Estimated by a model fitted to DFT

4H-SiC, Li–vacancy defect pair (Li_i–V_Si) by surrogate HSE06 (remark: shallow levels aren't counted) -> transition level above valence band (-1/-2) 2.04 eV
HfO2 (space group Pca2_1, #29), W–Lu defect pair (W_Hf–Lu_Hf) by ML-estimated HSE06 (remark: shallow levels aren't counted) -> transition level above valence band (-4/-5) 5.52 eV
corundum (Al2O3), C–Ga defect pair (C_i–Ga_Al) by ML-estimated HSE06 (remark: shallow levels aren't counted) -> transition level above valence band (+4/+2) 2.09 eV
alpha-quartz SiO2 (space group P3_221, #154), Na–F defect pair (Na_i–F_O) by surrogate HSE06 (remark: shallow levels aren't counted) -> transition level above valence band (0/-2) 7.59 eV
m-ZrO2, Si–B defect pair (Si_Zr–B_Zr) by ML-predicted HSE06 (remark: shallow levels aren't counted) -> transition level above valence band (+2/+1) 0.58 eV